Machine-learning estimates for possibly hypothetical materials

Q: What does ML-r2SCAN+rVV10 with HSE06 band edges give for Li₂Se (111) on a CsPbF₃ (100) substrate?
A: The valence offset (film less substrate) is 0.4 eV.

Task: estimate the ML-r2SCAN+rVV10 with HSE06 band edges result for P-3m1 CaZn2As2(10-11) on P-3m1 SrMg2As2(0001).
Answer: valence offset (film less substrate) 0.7 eV